Learned estimates of DFT results for real and hypothetical materials (not simulated directly).

GaPd3 in No. 51
functional: ML-r2SCAN
elastic constant (C66): 62.4 GPa

AcV2Ni4BiO12 in C2/m
functional: ML-r2SCAN
elastic constant (C66): 49.8 GPa

Y5CoAu4 in P4/mmm
functional: ML-r2SCAN
elastic constant (C66): 37.9 GPa

VZn8 in No. 139
functional: ML-r2SCAN
elastic constant (C66): 31.5 GPa

Ba5Ca5Cd3Mg2P5Sb5 in No. 36
functional: ML-r2SCAN+rVV10
elastic constant (C66): 32.5 GPa

C10H8Cu3I3N2S in No. 2
functional: ML-r2SCAN+rVV10
elastic constant (C66): 8.9 GPa

Mg5Se4Te in No. 87
functional: ML-r2SCAN+rVV10
elastic constant (C66): 42.2 GPa

As4Pd7Tb3 in No. 12
functional: ML-r2SCAN
elastic constant (C66): 51.0 GPa

IrNiO6Rh in No. 102
functional: ML-PBEsol+U
elastic constant (C66): 195.0 GPa

LaO2 in No. 15
functional: ML-r2SCAN
elastic constant (C66): 50.0 GPa

Ag2Se4SiZn in No. 121
functional: ML-r2SCAN
elastic constant (C66): 25.3 GPa

BeCdSe2 in No. 26
functional: ML-r2SCAN
elastic constant (C66): 23.4 GPa

Sr2CaNi2HgO6 in Amm2
functional: ML-r2SCAN
elastic constant (C66): 54.8 GPa

Hf2Ag2As2Pd2Se7 in I4mm
functional: ML-r2SCAN
elastic constant (C66): 23.9 GPa

Sc3PdCo2 in P4/mmm
functional: ML-r2SCAN
elastic constant (C66): 60.4 GPa

Al3Ni5 in No. 65
functional: ML-r2SCAN
elastic constant (C66): 132.3 GPa

In2MoO10Te2 in No. 14
functional: ML-r2SCAN+rVV10
elastic constant (C66): 32.1 GPa

Hf2MnN3 in No. 71
functional: ML-r2SCAN
elastic constant (C66): 145.7 GPa

Sn2Np3 in C2/c
functional: ML-r2SCAN+rVV10
elastic constant (C66): 38.4 GPa

Mn4Si4Ir5 in C2/m
functional: ML-r2SCAN
elastic constant (C66): 96.3 GPa

AuCo2IrN in No. 123
functional: ML-r2SCAN
elastic constant (C66): 89.9 GPa

C5H9DyN2O8 in No. 20
functional: ML-r2SCAN+rVV10
elastic constant (C66): 15.7 GPa

Ba3Fe6Ge8O42Si4Sr6 in No. 5
functional: ML-r2SCAN+U and HSE06
elastic constant (C66): 47.0 GPa

CuLa4P2Pd in No. 6
functional: ML-r2SCAN
elastic constant (C66): 32.4 GPa

BaZnP2O7 in Pnma
functional: ML-r2SCAN
elastic constant (C66): 31.9 GPa

Al7Ni3 in No. 12
functional: ML-r2SCAN
elastic constant (C66): 84.0 GPa

Ag8Ca4Rh5Sc6Sr in No. 123
functional: ML-r2SCAN
elastic constant (C66): 33.6 GPa

Zn3P2O7 in C2/c
functional: ML-r2SCAN+U
elastic constant (C66): 22.0 GPa

GaRbSe2 in No. 15
functional: ML-r2SCAN+rVV10
elastic constant (C66): 10.0 GPa

Ga2Mg8Ru in No. 12
functional: ML-r2SCAN
elastic constant (C66): 32.9 GPa

Mn4Sb4Ti2V in No. 121
functional: ML-r2SCAN
elastic constant (C66): 46.4 GPa

CoMg4Pd5 in No. 9
functional: ML-r2SCAN
elastic constant (C66): 56.8 GPa